Crystal & Symmetry & Functional & Optical absorption edge at 1 μm⁻¹ (direct transitions only) [eV] \\
\hline
TaLaSr$_{2}$O$_{6}$ & #7 & ML-r2SCAN shifted to the HSE06 gap & 5.8 \\
HgFeTaYCa$_{2}$O$_{8}$ & #44 & ML-r2SCAN+U shifted to the HSE06 gap & 2.3 \\